Machine-learning estimates, not calculations

m-HfO<sub>2</sub>, C-Cr pair (C<sub>O</sub>–Cr<sub>i</sub>) by ML-predicted HSE06 (remark: shallow levels aren't counted) => (+8/+6) level relative to the valence band maximum 1.55 eV
diamond cubic Si in Fd-3m, #227, Ge-Be pair (Ge<sub>Si</sub>–Be<sub>i</sub>) by estimated HSE06 => association energy (positive if bound) for Ge<sub>Si</sub> (q = 0) + Be<sub>i</sub> (q = +2) → (Ge<sub>Si</sub>–Be<sub>i</sub>) (q = +2) -0.04 eV
rock salt MgO, C-Na pair (C<sub>O</sub>–Na<sub>Mg</sub>) by ML-estimated HSE06 => association energy (positive if bound) for C<sub>O</sub> (q = +1) + Na<sub>Mg</sub> (q = -1) → (C<sub>O</sub>–Na<sub>Mg</sub>) (q = 0) 0.84 eV
hexagonal La<sub>2</sub>O<sub>3</sub>, Hf-Te pair (Hf<sub>La</sub>–Te<sub>O</sub>) by estimated HSE06 (remark: shallow levels aren't counted) => (+1/−1) level relative to the valence band maximum 4.79 eV
zinc blende ZnSe in F-43m, #216, W<sub>i</sub> diffusion, net charge 0 by ML-estimated HSE06 => migration barrier 1.19 eV
4H-SiC, pair made of a Si-on-C antisite defect and the vanadium interstitial by surrogate HSE06 => association energy (positive if bound) for Si<sub>C</sub> (q = 0) + vanadium<sub>i</sub> (q = +3) → (Si<sub>C</sub>–vanadium<sub>i</sub>) (q = +3) 1.35 eV
α-quartz GeO<sub>2</sub> in P3<sub>1</sub>21, #152, Mg-N pair (Mg<sub>Ge</sub>–N<sub>O</sub>) by ML-HSE06 => association energy (positive if bound) for Mg<sub>Ge</sub> (q = -2) + N<sub>O</sub> (q = 0) → (Mg<sub>Ge</sub>–N<sub>O</sub>) (q = -2) -0.08 eV
bixbyite In2O3 in Ia-3, Nb on In's site next to Si on O's site by ML-estimated HSE06 => association energy (positive if bound) for Nb<sub>In</sub> (q = +2) + Si<sub>O</sub> (q = -1) + e⁻ → (Nb<sub>In</sub>–Si<sub>O</sub>) (q = 0) 1.51 eV
alpha-quartz SiO<sub>2</sub>, As-S pair (As<sub>O</sub>–S<sub>O</sub>) by estimated HSE06 => association energy (positive if bound) for As<sub>O</sub> (q = +1) + S<sub>O</sub> (q = +1) → (As<sub>O</sub>–S<sub>O</sub>) (q = +2) 1.42 eV
bixbyite Y<sub>2</sub>O<sub>3</sub> in Ia-3, #206, vacancy-assisted diffusion of substitutional Mn on Y sites, net charge -4 by ML-estimated HSE06 => migration barrier 2.28 eV
baddeleyite (ZrO<sub>2</sub>), W-K pair (W<sub>Zr</sub>–K<sub>i</sub>) by ML-HSE06 => association energy (positive if bound) for W<sub>Zr</sub> (q = -1) + K<sub>i</sub> (q = 0) → (W<sub>Zr</sub>–K<sub>i</sub>) (q = -1) 0.65 eV
beta-Ga<sub>2</sub>O<sub>3</sub> in C2/m, #12, vacancy-Li pair (V<sub>O</sub>–Li<sub>i</sub>) by surrogate HSE06 => association energy (positive if bound) for neutral defects 0.17 eV